Formula & Space group & System & Theory & Remark & Result \\
\hline
CaTaTiGaPt$_3$ & F222 & - & ML-r2SCAN, quasi-harmonic to first order & - & direction-averaged linear expansion coefficient α$_L$(300 K) computed with the r2SCAN functional 8.3 ×10⁻⁶ K⁻¹ \\
amorphous As18Ga5S77 & - & - & an ML model of a learned potential & - & dens. 2.55 g/cm³ \\
HfSiO$_4$ with a crystalline Zr$_3$WC$_4$ metal gate & - & - & ML-DFT-r2SCAN & a learned potential made the glass & rigid work of separation 1.25 J/m^2 \\
enargite-type copper thiophosphate & - & Tm incorporated on the Cu sublattice & ML-DFT-HSE06 & further charges may be stable; 4f levels left out & E(1+/0) - E$_{VBM}$ 1.25 eV \\
Y$_2$Ni$_2$O$_5$ & Pna2$_1$ & - & ML-r2SCAN+U & - & effective mass of a hole (m*$_h$) 7.7 m_0 \\
Sn/In0.1875Ga0.8125As on Si0.1875Ge0.8125(001) & - & - & ML-HSE06+SOC & this method failed a lab check & ΔE$_v$ (Sn relative to In$_{0.1875}$Ga$_{0.8125}$As) 0.60 eV \\
KAlO2 & Fd-3m & - & ML-DFT-r2SCAN & - & effective mass of a hole (m*$_h$) 1.88 m_0 \\
ZrNiSi & Pnma & (120) slab & an ML model of the study of adsorption in HSE06 (starting from r2SCAN+rVV10's structures) & - & HSE06 adsorption energy of H -1.06 eV \\
Tl$_4$Te$_3$Se$_3$ & R3m & (11$\bar{2}$0) slab & ML-RPBE & - & hydrogen adsorption energy calculated with the RPBE functional 0.42 eV \\
PuTiO$_3$Cl & C2/m & - & ML-DFT-r2SCAN & - & effective mass of a hole (m*$_h$) 37 m_0 \\
Mg$_2$SnSiN$_4$ & Pmn2$_1$ & Si/Sn site exchange, charge: 0 & ML-DFT-r2SCAN & - & defect formation energy E$_{form}$ of a closely spaced antisite pair 1.40 eV \\
Ni$_{91}$Nb$_9$ glass & - & - & ML-DFT-r2SCAN & a learned potential made the glass & dens. 9.07 g/cm³ \\
PtTe contact to 1L-ZrNCl & - & - & ML-r2SCAN+rVV10 with HSE06 band edges & this method failed a lab check & electron Schottky barrier 0.29 eV \\
amorphous TiO$_2$-ZrO$_2$-Nb$_2$O$_5$ (32.4 mol% ZrO$_2$ and 11.7 mol% Nb$_2$O$_5$, balance TiO$_2$) & - & - & ML-r2SCAN+rVV10 & a learned potential made the glass & E 117 GPa \\
amorphous SiO$_2$-MgO-SrO-ZnO (17 mol% MgO, 12 mol% SrO and 8 mol% ZnO, balance SiO$_2$) & - & - & ML-r2SCAN+rVV10 & a learned potential made the glass & dens. 2.94 g/cm³ \\
K(110)/NiGe(111) & - & - & ML-r2SCAN+rVV10 & this method failed a lab check & ideal work of separation 1.22 J/m^2 \\